Gd2Ho3Ga3 (space group P4/mmm) by ML-r2SCAN => interband ε2 (5 eV) 6.4
cubic ZrNa₈As₄ (space group #227), at 300 K by ML-r2SCAN => median speed (heat carriers) 2.1 km/s
I41/amd Sn(100) on Cmcm Hf3AlN(021) by ML-r2SCAN+rVV10 => contact potential -0.1 eV
triclinic P₆O₁₁ (space group #2) by ML-r2SCAN+U => mean sound speed 2.7 km/s
Ce5Zr6Si4Ni2N2 (space group I-43m) by ML-r2SCAN => net magnetic moment 0.09 μB/atom
rhombohedral RhAu₄Mg₃ (space group #166) by ML-r2SCAN => cohesive energy 3.5 eV/atom
orthorhombic GaSc₃Te₆S₃ (space group #55) by ML-r2SCAN+rVV10 => distance to the next conduction band 0.0 eV
orthorhombic MoGeCo (space group #74) by ML-r2SCAN => resistivity times mean free path along best axis 13 ×10⁻¹⁶ Ω m²
Tl3As2Br9 (space group Cm) by ML-r2SCAN+rVV10 => predicted least direct gap 2.1 eV
hexagonal NiAlO₅As (space group #174) by ML-r2SCAN+U+rVV10 => hole density of states mass 11 m_e
triclinic C₈F₁₀KYO₆S (space group #2) by ML-r2SCAN+rVV10 => longitudinal sound speed 3.4 km/s
trigonal SnICl (space group #156) by ML-r2SCAN+rVV10 => electron mass (in the ab plane) 0.3 m_e
orthorhombic Ir₂Cr (space group #65) by ML-r2SCAN => states at Fermi level with spin-orbit coupling 0.7 per eV per atom
rhombohedral GaBiB₂O₆ (space group #148) by ML-r2SCAN => strongest infrared line's intensity 5427 km/mol
tetragonal In₂RhNiBa (space group #129) by ML-r2SCAN => volume 23 Å³/atom
rhombohedral SnZnPdRh (space group #160) by ML-r2SCAN => volume 16 Å³/atom